The accepted ML-estimated refractive index of O12Rh4Si3 is 2.3.